{"formula": "KKrF3", "sg": "Cmmm, orthorhombic", "xc": "ML-r²SCAN", "ΔE_f [eV atom⁻¹]": -1.18}
{"formula": "amorphous SiO2/HfO2 stack with an oxide layer whose cations are 50% magnesium and 50% zirconium", "xc": "ML-r²SCAN", "remark": "a learned potential made the glass; this method failed a lab check; the HfO2 is largely crystalline", "threshold voltage shift [V]": -0.186}
{"formula": "film of orthorhombic InGaN2(010) [wurtzite (10-10)] on rhombohedral SbI3(10-11)", "xc": "ML-r²SCAN+rVV10", "remark": "this method failed a lab check", "interfacial work of separation [J m⁻²]": 0.85}
{"formula": "La2Ho3MgZrCd2", "sg": "R3m, rhombohedral", "case": "(10-11) face", "xc": "ML-r²SCAN", "surface energy σ [J m⁻²]": 1.03}
{"formula": "Be in W at 700 K", "xc": "ML-r²SCAN", "free energy of grain boundary segregation [eV]": -1.85}
{"formula": "SrHg2S2", "sg": "I41/amd, tetragonal", "xc": "ML-r²SCAN", "hole effective mass [m_0]": 0.86}
{"formula": "SnInCl", "sg": "I4/mmm, tetragonal", "xc": "ML-HSE06", "estimated band gap E_g [eV]": 0.00}
{"formula": "Sr8Bi4H2O", "sg": "I4/mmm, tetragonal", "case": "(112) face, from the bulk band edges", "xc": "ML-r²SCAN+rVV10", "E_vac − E_VBM [eV]": 2.65}
{"formula": "interface between Rh2Si and ZnO(0001)", "xc": "ML-r²SCAN with HSE06 band edges", "remark": "this method failed a lab check", "electron barrier height [eV]": -0.45}
{"formula": "Li6YSb3", "sg": "Immm", "xc": "ML-G0W0 with spin-orbit coupling", "estimated band gap E_g [eV]": 0.68}
{"formula": "RbKRuCl6", "sg": "C2", "xc": "ML-r²SCAN+rVV10", "estimated band gap E_g [eV]": 0.49}
{"formula": "Mn2ZrAl", "sg": "Fm-3m, cubic", "case": "(331) face", "xc": "ML-RPBE", "RPBE adsorption energy of N [eV]": -1.89}